Surrogate-model predictions

surrogate r2SCAN+rVV10 gives Co(101̄1) [P6₃/mmc] on top of CdSnAs₂(110) [I4̄2d] (remark: this method failed a lab check: work of separation) an ideal work of separation of 2.13 J/m2.
surrogate r2SCAN+rVV10 predicts that Ta₂C(0001) [P3̄m1] on top of CaMoO₄(101) [I4₁/a] (remark: this method failed a lab check: work of separation) has an ideal work of separation of 1.36 J/m2.
surrogate r2SCAN+rVV10 predicts that a Pb(001) coating on YSi(010) (remark: this method has passed no lab check, and failed one on pairs that react) has an ideal work of separation of 1.3 J/m2.
surrogate r2SCAN+rVV10 predicts that TiTe₂(0001) [P3̄m1] on top of Ru(101̄1) [P6₃/mmc] has an ideal work of separation of 1.93 J/m2.
surrogate r2SCAN+rVV10 predicts that HfS₂(0001) [P3̄m1] on top of Cu₂HgSiTe₄(103) [I4̄2m] has an ideal work of separation of 0.28 J/m2.
surrogate r2SCAN+rVV10 predicts that a Na(110) coating on LaGaO₃(120) (remark: this method failed a lab check: a work of adhesion's change between two substrates) has an ideal work of separation of 0.92 J/m2.
surrogate r2SCAN+rVV10 predicts that CrSi₂(101̄0) [P6₂22] on top of AlSb(110) [F4̄3m] has an ideal work of separation of 1.99 J/m2.
surrogate r2SCAN+rVV10 gives Mn₅Ge₃(101̄0) [P6₃/mcm] on top of NbTe₂(101̄) [C2/m] an ideal work of separation of 0.89 J/m2.
surrogate r2SCAN+rVV10 predicts that Co₂MnGa(110) [Fm3̄m] on top of W(110) [Im3̄m] has an ideal work of separation of 5.19 J/m2.
surrogate r2SCAN+rVV10 gives NbGe₂(101̄1) [P6₂22] on top of SrO(100) [Fm3̄m] (remark: this method failed a lab check: work of separation) an ideal work of separation of 1.03 J/m2.
surrogate r2SCAN+rVV10 gives GeSb₂Te₄(0001) [R3̄m] on top of C(111) [Fd3̄m] an ideal work of separation of 1.41 J/m2.
surrogate r2SCAN+rVV10 gives Mo₂GaC(0001) [P6₃/mmc] on top of Nb₃Ge(110) [Pm3̄n] an ideal work of separation of 4.79 J/m2.
surrogate r2SCAN+rVV10 gives TiTe₂(0001) [P3̄m1] on top of Zn(0001) [P6₃/mmc] an ideal work of separation of 0.59 J/m2.
surrogate r2SCAN+rVV10 gives a Ta(110) coating on N-ended MoN(112̄0) (remark: this method has passed no lab check, and failed one on pairs that react) an ideal work of separation of 4.31 J/m2.
surrogate r2SCAN+rVV10 predicts that ScTe(101̄0) [P6₃/mmc] on top of RbHoSe₂(112̄0) [R3̄m] (remark: this method failed a lab check: work of separation) has an ideal work of separation of 0.52 J/m2.
surrogate r2SCAN+rVV10 predicts that a Cu₃Au(111) coating on zinc blende-type BN(110) (remark: this method failed its lab check) has an ideal work of separation of 1.14 J/m2.
surrogate r2SCAN+rVV10 predicts that ThNi₂(101̄0) [P6/mmm] on top of Cu₂SnTe₃(010) [Imm2] has an ideal work of separation of 1.93 J/m2.
surrogate r2SCAN+rVV10 gives CoAl(110) [Pm3̄m] on top of TaO₂(100) [P4₂/mnm] an ideal work of separation of 1.71 J/m2.
surrogate r2SCAN+rVV10 predicts that Cs₂O(0001) [R3̄m] on top of SrCl₂(111) [Fm3̄m] has an ideal work of separation of 0.19 J/m2.
surrogate r2SCAN+rVV10 gives I4/mcm Ta2B(101) on Pm-3m VTc(100) an ideal work of separation of 6.02 J/m2.
surrogate r2SCAN+rVV10 predicts that P-6m2 TaN(10-10) on C2/m Al2O3(100) (remark: this method failed a lab check: work of separation) has an ideal work of separation of 2.02 J/m2.
surrogate r2SCAN+rVV10 predicts that MgAl₂C₂(0001) [P3̄m1] on top of YPO₄(100) [I4₁/amd] has an ideal work of separation of 1.19 J/m2.
surrogate r2SCAN+rVV10 gives Pm-3m LaCd(110) on F-43m SiGe(110) (remark: this method failed a lab check: work of separation) an ideal work of separation of 2.47 J/m2.
surrogate r2SCAN+rVV10 predicts that Ni₃N(112̄1) [P6₃22] on top of MgB₂(101̄0) [P6/mmm] has an ideal work of separation of 4.25 J/m2.